Surrogate-model predictions

Crystal & Functional & Remark & Work of separation [J/m²] \\
\hline
Gd$_{2}$BiO$_{2}$(001) on top of Ta$_{2}$GaC(0001) & ML-r2SCAN+rVV10 & - & 3.29 \\
Fm-3m Cs2SnCl6(111) on P-3m1 CaZn2P2(0001) & ML-r2SCAN+rVV10 & - & 0.28 \\
Y$_{2}$SiO$_{5}$(001) (X2 oxyorthosilicate type)–Ni(111) interface & ML-r2SCAN+rVV10 & this method failed a lab check: a work of adhesion's change between two substrates & 1.18 \\
MgAu(111) on top of Co$_{2}$AlSi$_{2}$(0001) & ML-r2SCAN+rVV10 & - & 2.17 \\